At the ML-r²SCAN level, Sc3Ni2Os4 (space group P-3) shows a visible light transmittance of a 10 nm film of 16.5 %.
At the ML-r²SCAN level, YScGa (space group P-62m) shows a visible light transmittance of a 10 nm film of 31.8 %.